Neural-network predictions for known or invented materials.

At the ML-r2SCAN+rVV10 level, NbRb2FrTe4 (space group Pnma) (temperature: 300) shows a mean lattice thermal conductivity with one isotope of each element at 300 K by the Boltzmann equation in r2SCAN of 0.240 W/(m K).
According to ML-DFT (r2SCAN), Sn2Zn2Al2Ac (space group R-3m) has a formation energy of -0.24 eV per atom.
According to ML-DFT (r2SCAN), Pd at infinite dilution in Fe (space group Pm-3n) has a heat of solution from its element of 0.19 eV.
At the ML-r2SCAN+rVV10 with HSE06 band edges level, Pd16S7(110) on top of trigonal SiO2(01-11) (remark: this method failed a lab check) shows an electron barrier of 4.07 eV.
At the ML-DFT (r2SCAN) level, O/Be site exchange in Be8OSe7 (space group F-43m) (charge: 0) shows an energy to exchange two nearby atoms of 8.77 eV.
According to ML-r2SCAN+rVV10 with HSE06 band edges, ML GaSe/Ta2Se (remark: this method failed a lab check) has an electron barrier of 0.50 eV.
According to ML-r2SCAN+rVV10, Y4AsTe3 (space group I4/mmm) has a shear modulus of 36.9 GPa.
According to ML-r2SCAN+rVV10, ML WSi2N4/TaC(100) has a unrelaxed work of separation of 0.44 J/m².